{"formula": "LiSrHf7O16 (lithium strontium hafnium oxide)", "sg": "P1", "xc": "ML-PBE0", "predicted band-gap energy [eV]": 2.60}
{"formula": "a-SiO2/a-HfO2 interface with Ag–Ge oxide interlayer (cation ratio 50:50)", "xc": "ML-r2SCAN meta-GGA", "remark": "a learned potential made the glass; this method failed a lab check; the HfO2 is largely crystalline", "ΔV_th [V]": -0.710}
{"formula": "CuMgBe2S4 (copper magnesium beryllium sulfide)", "sg": "I-42m", "xc": "ML-r2SCAN meta-GGA", "modulus of elasticity in shear [GPa]": 28.1}
{"formula": "tetragonal MgF2(110)/monoclinic Ba2TiO4(001) heterojunction, coincidence cell 2", "xc": "ML-r2SCAN+rVV10 with HSE06 band edges", "valence band step from the substrate to the film [eV]": -4.14}